Estimates, from a fitted model

For each compound: ML-estimated thermal conductivity [W/(m K)]; ML-estimated volume per atom [Å³]
BaSnIn$_2$S$_6$ is 0.84 24.9
La0.02Sr1.98Nb2O7 is 1.32 13.67
Ta$_3$As$_5$ is 7.5 17.83
HgCoS$_2$ is 2.13 19.06
TbH2BrO2 is 1.59 13.02
sulfur hexachloride is 1.16 26.9
Hf$_3$N$_{0.45}$Ni$_{2.55}$Sb$_4$ is 2.50 19.07
Sn$_3$AsP$_2$ is 28.0 22.8
CdSnSb$_2$ is 3.41 33.9
SrGa$_2$GeSe$_6$ is 0.70 25.8
ZrGaSb is 16.1 20.8
Mg2Ge0.81Si0.19 is 3.91 21.6
Ba$_3$Co$_2$SeO$_9$ [No. 190] is 1.58 14.50
CuPtS$_2$ is 6.8 17.61
Cd2Si is 7.4 21.9
Sc$_{0.94}$Yb$_{0.06}$BO$_3$ is 15.4 10.26
Tl$_3$Ag$_{0.75}$Na$_{0.25}$Te$_2$ is 0.344 30.5
Hg0.6Mn0.4Te is 0.73 30.1
Zn0.94Cd0.06SnPAs is 3.35 23.9
Zr$_2$Ho$_2$S$_2$O$_5$ [No. 139] is 3.15 15.69
SbTiW is 9.6 18.02
CaGeP$_2$ is 7.3 22.4
GaCoTeO$_6$ is 9.9 10.15
Tl$_9$BiS$_6$ is 0.419 27.7
LaSbTeSe$_2$ is 0.77 29.5
OTi$_{0.1}$Zn$_{0.9}$ is 7.4 12.02
Ca$_5$Sb$_3$ClO$_{12}$ is 2.07 14.07
O$_3$Pd$_{0.02}$SrTi$_{0.98}$ is 9.8 11.83
K$_5$SiAs$_3$ is 0.95 31.1
Mn0.96Cd0.04S is 3.75 19.76
Rb$_4$La$_3$Cd$_9$As$_{13}$Si$_2$ is 0.89 27.0
Dy$_3$BiS$_6$ is 0.80 22.8